Estimates for ideal, clean interfaces

| compound | functional | work of separation per unit area [J/m^2] |
|---|---|---|
| Sr (0001) (P6₃/mmc) on top of Cr₂AlC (101̄0) (P6₃/mmc) | surrogate r2SCAN+rVV10 | 1.58 |